Learned estimates of DFT results (not simulated directly).

[ML-r2SCAN+U] Co7CrTa16O48 [C2/m]: formation energy = -2.80 eV/atom